Approximate values from a learned model for possibly hypothetical materials (not first-principles results)

fcc Ag(111)/cubic MgAl2O4(111) Schottky contact by ML-r²SCAN+rVV10 with HSE06 band edges (remark: this method failed a lab check) → n-type Schottky barrier 4.04 eV
H2PdRb(010) surface (space group Cmcm, #63) by ML-r2SCAN → surface energy 0.21 J/m²